{"formula": "B2 TbMg(111) on a η′-Cu₆Sn₅(001) substrate", "xc": "ML-r²SCAN+rVV10", "remark": "this method failed a lab check", "ideal work of separation [J/m2]": 2.87}
{"formula": "I-42d ZnSnAs2(100) on P63mc ZnO(10-10)", "xc": "ML-r²SCAN+rVV10", "remark": "this method failed a lab check", "ideal work of separation [J/m2]": 1.02}
{"formula": "I4/mcm RbN3(112) on Pnma Ca2GeO4(100)", "xc": "ML-r²SCAN+rVV10", "remark": "this method failed a lab check", "ideal work of separation [J/m2]": 0.79}
{"formula": "Fm-3m Rh(100) on Pbam PbZrO3(001)", "xc": "ML-r²SCAN+rVV10", "remark": "this method failed a lab check", "ideal work of separation [J/m2]": 1.88}
{"formula": "tetragonal Nb₅Ge₃(101) on a cubic AlP(110) substrate", "xc": "ML-r²SCAN+rVV10", "remark": "this method failed a lab check", "ideal work of separation [J/m2]": 2.28}
{"formula": "orthorhombic Sr₃GeO(100) on a cubic CdS(100) substrate", "xc": "ML-r²SCAN+rVV10", "remark": "this method failed a lab check", "ideal work of separation [J/m2]": 1.72}
{"formula": "orthorhombic Ir₂Si(001) on a cubic InP(110) substrate", "xc": "ML-r²SCAN+rVV10", "remark": "this method failed a lab check", "ideal work of separation [J/m2]": 2.29}
{"formula": "pyrite-type RuSe₂(100) on a cubic HfO₂(111) substrate", "xc": "ML-r²SCAN+rVV10", "remark": "this method failed a lab check", "ideal work of separation [J/m2]": 0.77}
{"formula": "cubic ZrRu(110) on a rhombohedral RbLaO₂(101̄4) substrate, coincidence cell 2", "xc": "ML-r²SCAN+rVV10", "remark": "this method failed a lab check", "ideal work of separation [J/m2]": 1.17}
{"formula": "monoclinic CuAl(001) on a cubic Si(110) substrate, coincidence cell 2", "xc": "ML-r²SCAN+rVV10", "remark": "this method failed a lab check", "ideal work of separation [J/m2]": 2.44}
{"formula": "cubic PbTe(100) on a rock-salt KI(100) substrate", "xc": "ML-r²SCAN+rVV10", "remark": "this method failed a lab check", "ideal work of separation [J/m2]": 0.32}
{"formula": "rock-salt TbTe(100) on a hexagonal MoSe₂(0001) substrate", "xc": "ML-r²SCAN+rVV10", "remark": "this method failed a lab check", "ideal work of separation [J/m2]": 0.54}
{"formula": "orthorhombic Ag₃Sn(001) on a fluorite CaF₂(110) substrate", "xc": "ML-r²SCAN+rVV10", "remark": "this method failed a lab check", "ideal work of separation [J/m2]": 0.43}
{"formula": "hexagonal Hf₂S(101̄2) on a trigonal BaMg₂P₂(0001) substrate", "xc": "ML-r²SCAN+rVV10", "remark": "this method failed a lab check", "ideal work of separation [J/m2]": 1.86}
{"formula": "trigonal CaMg₂As₂(0001) on a hexagonal WS₂(0001) substrate", "xc": "ML-r²SCAN+rVV10", "remark": "this method failed a lab check", "ideal work of separation [J/m2]": 0.42}
{"formula": "c-BN(110) on a cubic GaN(111)A substrate", "xc": "ML-r²SCAN+rVV10", "remark": "this method failed a lab check", "ideal work of separation [J/m2]": 2.14}
{"formula": "orthorhombic Sb₂S₃(100) on an orthorhombic Ca₃SiO(110) substrate", "xc": "ML-r²SCAN+rVV10", "remark": "this method failed a lab check", "ideal work of separation [J/m2]": 1.45}
{"formula": "L12 NbIr₃(111) on a hexagonal ZrB₂(0001) substrate", "xc": "ML-r²SCAN+rVV10", "remark": "this method failed a lab check", "ideal work of separation [J/m2]": 5.95}
{"formula": "β-FeSi₂(201) on a tetragonal Cu₂ZnGeS₄(110) substrate", "xc": "ML-r²SCAN+rVV10", "remark": "this method failed a lab check", "ideal work of separation [J/m2]": 1.46}
{"formula": "rhombohedral RbLaS₂(0001) on a fcc Pd(111) substrate", "xc": "ML-r²SCAN+rVV10", "remark": "this method failed a lab check", "ideal work of separation [J/m2]": 0.51}
{"formula": "WC-type MoP(101̄1) on a monoclinic PbTi₃O₇(001) substrate", "xc": "ML-r²SCAN+rVV10", "remark": "this method failed a lab check", "ideal work of separation [J/m2]": 1.53}
{"formula": "rhombohedral Bi(0001) on a rhombohedral Sr₂NBr(101̄4) substrate", "xc": "ML-r²SCAN+rVV10", "remark": "this method failed a lab check", "ideal work of separation [J/m2]": 0.49}
{"formula": "cubic Xe(111) on a cubic Gd₃Ga₅O₁₂(110) substrate", "xc": "ML-r²SCAN+rVV10", "remark": "this method failed a lab check", "ideal work of separation [J/m2]": 0.21}
{"formula": "tetragonal CuAl₂(101) on a hexagonal Pt₂Ge(101̄1) substrate", "xc": "ML-r²SCAN+rVV10", "remark": "this method failed a lab check", "ideal work of separation [J/m2]": 3.40}
{"formula": "P-3m1 Ba3MgNb2O9(01-11) on P4mm BaTiO3(100)", "xc": "ML-r²SCAN+rVV10", "remark": "this method failed a lab check", "ideal work of separation [J/m2]": 2.82}
{"formula": "cubic YSb(100) on a hexagonal BaAgSb(0001) substrate, coincidence cell 2", "xc": "ML-r²SCAN+rVV10", "remark": "this method failed a lab check", "ideal work of separation [J/m2]": 0.52}
{"formula": "hexagonal Mg(0001) on a trigonal SiO₂(011̄1) substrate, coincidence cell 3", "xc": "ML-r²SCAN+rVV10", "remark": "this method failed a lab check", "ideal work of separation [J/m2]": 1.45}
{"formula": "cubic SrPd₂(110) on a rhombohedral Ni₃Se₂(101̄1) substrate", "xc": "ML-r²SCAN+rVV10", "remark": "this method failed a lab check", "ideal work of separation [J/m2]": 1.87}
{"formula": "tetragonal RbAlF₄(001) on a tetragonal TiAl(101) substrate", "xc": "ML-r²SCAN+rVV10", "remark": "this method failed a lab check", "ideal work of separation [J/m2]": 0.16}
{"formula": "tetragonal Sr₄P₂O(001) on an anti-Ruddlesden–Popper Ca₄Bi₂O(001) substrate", "xc": "ML-r²SCAN+rVV10", "remark": "this method failed a lab check", "ideal work of separation [J/m2]": 0.82}
{"formula": "orthorhombic Fe₃Al₂Si₄(021) on a hexagonal CdSe(112̄0) substrate", "xc": "ML-r²SCAN+rVV10", "remark": "this method failed a lab check", "ideal work of separation [J/m2]": 1.30}
{"formula": "P-3m1 Ta2C(10-10) on Fd-3m Ge(100)", "xc": "ML-r²SCAN+rVV10", "remark": "this method failed a lab check", "ideal work of separation [J/m2]": 3.68}